Predictions of a model fitted to DFT for real and hypothetical materials (not calculations):

With ML-r²SCAN and r²SCAN+rVV10, we obtain for Bi2SSe2 (space group R-3m) a clamped-ion dielectric permittivity ε(∞) of 15.
Calculations on FeSn2(AsO3)2 (space group C2/m) with ML-r²SCAN+U+rVV10 and HSE06 yield a clamped-ion dielectric permittivity ε(∞) of 4.8.
Calculations on CsSiTe2 (space group P1) with ML-r²SCAN yield a high-frequency dielectric constant ε∞ (r2SCAN) of 4.6.
With ML-HSE, we obtain for MgZn2O3 (space group Imm2) a clamped-ion dielectric permittivity ε(∞) of 3.4.
With ML-r²SCAN, we obtain for K2Y2Te2SeCl6 (space group I4/mmm) a high-frequency dielectric constant ε∞ (r2SCAN) of 4.4.
With ML-HSE, we obtain for Ga4Cr6O15 (space group R3) a clamped-ion dielectric permittivity ε(∞) of 4.5.
Calculations on CdGa2Te4 (cadmium gallium telluride) (space group I-4) with ML-HSE yield a clamped-ion dielectric permittivity ε(∞) of 8.
With ML-HSE, we obtain for NaSiO(OH)3 (space group P63) a clamped-ion dielectric permittivity ε(∞) of 2.3.
Calculations on Ca4LaO(BO3)3 (lanthanum calcium oxyborate) (space group Cm) with ML-r²SCAN yield a clamped-ion dielectric permittivity ε(∞) of 3.1.
With ML-HSE, we obtain for Rb2Na4Mg2O5 (space group P42/mnm) a clamped-ion dielectric permittivity ε(∞) of 2.8.
Calculations on In5Se5Cl (space group P21/m) with ML-HSE yield a clamped-ion dielectric permittivity ε(∞) of 8.
With ML-r²SCAN and r²SCAN+rVV10, we obtain for BeGe2P2 (space group P-4m2) a clamped-ion dielectric permittivity ε(∞) of 11.
Calculations on Li3ZrCr2Cu2O10 (space group P-4) with ML-r²SCAN+U and HSE06 yield a clamped-ion dielectric permittivity ε(∞) of 5.1.
With ML-r²SCAN and HSE06, we obtain for BaRuTeO6 (space group P312) a clamped-ion dielectric permittivity ε(∞) of 3.9.
Calculations on Sr7ZnSe16F48 (space group P31m) with ML-HSE yield a clamped-ion dielectric permittivity ε(∞) of 2.5.
With ML-r²SCAN+U and HSE06, we obtain for Cs4Fe2Si3Ge3 (space group Pnma) a clamped-ion dielectric permittivity ε(∞) of 7.5.
Calculations on K2NiSnPo3Te (space group P-1) with ML-r²SCAN yield a high-frequency dielectric constant ε∞ (r2SCAN) of 12.
With ML-r²SCAN, we obtain for YPaO4 (space group P2/c) a high-frequency dielectric constant ε∞ (r2SCAN) of 4.9.
Calculations on Ba3HgTe4 (space group P21) with ML-r²SCAN yield a clamped-ion dielectric permittivity ε(∞) of 6.6.
Calculations on K2SeO3 (space group C2/m) with ML-r²SCAN and r²SCAN+rVV10 yield a clamped-ion dielectric permittivity ε(∞) of 2.6.
Calculations on Cs3NbS4 (space group P-43m) with ML-r²SCAN yield a high-frequency dielectric constant ε∞ (r2SCAN) of 3.3.
Calculations on CaPbAlNbO6 (space group R3) with ML-r²SCAN yield a clamped-ion dielectric permittivity ε(∞) of 5.1.
Calculations on Bi2MoO6 (space group P21) with ML-r²SCAN yield a clamped-ion dielectric permittivity ε(∞) of 5.7.
Calculations on HgMgTe2 (space group Pna21) with ML-r²SCAN yield a high-frequency dielectric constant ε∞ (r2SCAN) of 7.4.
Calculations on Ba3CdNb2O9 (barium cadmium niobate) (space group P-1) with ML-HSE yield a clamped-ion dielectric permittivity ε(∞) of 4.3.
Calculations on Ba5Fe3W2O15 (space group C2/m) with ML-r²SCAN+U and HSE06 yield a clamped-ion dielectric permittivity ε(∞) of 5.2.
Calculations on hexagonal rubidium hexafluoromanganate(IV) with ML-HSE yield a clamped-ion dielectric permittivity ε(∞) of 2.2.
Calculations on TiO(OH) (space group Pnma) with ML-HSE yield a clamped-ion dielectric permittivity ε(∞) of 4.4.
With ML-r²SCAN, we obtain for Mg3Tl2CdIn2P8 (space group Pmn21) a high-frequency dielectric constant ε∞ (r2SCAN) of 10.
Calculations on Cs10MoAs14O3SI2 (space group P1) with ML-r²SCAN yield a high-frequency dielectric constant ε∞ (r2SCAN) of 4.0.
With ML-r²SCAN, we obtain for MgIn3SnP5 (space group P21) a high-frequency dielectric constant ε∞ (r2SCAN) of 9.
Calculations on AgGaP2Se6 (space group C2) with ML-r²SCAN and r²SCAN+rVV10 yield a clamped-ion dielectric permittivity ε(∞) of 9.